At the ML-r²SCAN+rVV10 level, NiSb2(010)/cubic CuI(110) (remark: this method failed a lab check) shows a separation work of 0.5 J/m². At the ML-r²SCAN+rVV10 level, C6H16N4O6 [P2_1/c] shows an E_form of -0.5 eV/atom. At the ML-r²SCAN level, the (112) surface of Ru3Zn [I4/mmm] shows a surface energy per unit area of 2.1 J/m². At the ML-PBEsol level, the (110) surface of TiW2Fe [Fm-3m] shows an E_vac − EF of 4.7 eV. According to ML-r²SCAN, MgZr2In5 [Amm2] has an E_form of -0.3 eV/atom. At the ML-r²SCAN level, the Rh–Zr antisite pair in ZrRh [Cmcm] (charge: 0) shows a site-exchange energy for two neighboring atoms of 3.7 eV. At the ML-r²SCAN+rVV10 level, amorphous IGZO (In:Zn:Ga = 54:28:18) (remark: a learned potential made the glass) shows a density of 6.3 g/cc. At the ML-HSE06 level, K4HgSb2 [R-3m] shows an electronic part of the relative permittivity (εel) of 4.9. According to ML-r²SCAN, K2BaCd2H8 [R-3m] has an effective mass of electrons of 0.7 m_e. According to ML-r²SCAN, a dilute Rh solute in Ta [P63/mmc] has a solution energy relative to the elemental solute of -1.2 eV. According to ML-r²SCAN+rVV10, RuAs2(010)/rhombohedral In2O3(11-23), fit 2 (remark: this method failed a lab check) has a separation work of 1.3 J/m². At the ML model of a learned potential level, amorphous Te-Sb-S (31 at.% Sb and 5 at.% S, balance Te) shows a density of 6.0 g/cc. According to ML-r²SCAN with HSE06 band edges, F on O's site in Ba2Ga6O11 [Pnnm] (in the growth that favours it most) (remark: further charges may be stable) has a defect formation energy at mid-gap of -0.2 eV. At the ML-r²SCAN+rVV10 level, the Si–S antisite pair in Nd3AgSiS7 [P6_3] (charge: 0) shows a site-exchange energy for two neighboring atoms of 5.4 eV. At the ML-r²SCAN level, Nb2O5 [Pmmn] shows a lattice contribution to the thermal conductivity at room temperature (directional average, single isotope per element, r2SCAN + BTE) of 9 W/m·K. At the ML-r²SCAN level, amorphous Te-Ge-Si-S (23 at.% Ge, 22 at.% Si and 21 at.% S, balance Te) (remark: a learned potential made the glass) shows an εs of 13. At the ML-r²SCAN level, a Ni3Ta2O8(010) slab [C2/c] (from the bulk band edges) shows an ionization potential of 6.6 eV. At the ML-r²SCAN+rVV10 with HSE06 band edges level, I41/amd Mo2N(001) on I-42d SiO2(101) (remark: this method failed a lab check) shows an electron injection barrier of 3.0 eV. According to ML-r²SCAN, quasi-harmonic to first order, DyBO3 [Pnma] has a mean linear thermal expansion coefficient at room temperature from r2SCAN of 9 ×10⁻⁶ K⁻¹. At the ML-r²SCAN+U level, BaTiV2O6 [Cmc2_1] shows a shear modulus of 45 GPa. According to ML-HSE06+SOC, InxGa1−xAs (x = 0.4375)/In0.5Ga0.5As0.875P0.125 grown on GaAs(001) (remark: this method failed a lab check) has a band offset VBM(In0.4375Ga0.5625As) − VBM(In0.5Ga0.5As0.875P0.125) of 0.1 eV. At the ML-r²SCAN+rVV10 level, amorphous In33Sn30Mg24Zr13 oxide (remark: a learned potential made the glass) shows a per-atom formation energy of -2.3 eV/atom. At the ML-r²SCAN+rVV10 level, HgBeTe2 [Cm] (at 300 K) shows a κL (isotopically pure) of 1.6 W/m·K. At the ML-HSE06 level, amorphous germanium tantalum strontium oxide (Ta/(Ge+Ta+Sr) = 0.29, Sr/(Ge+Ta+Sr) = 0.08) (remark: a learned potential made the glass) shows a predicted band gap Eg including band-tail states of 4.8 eV.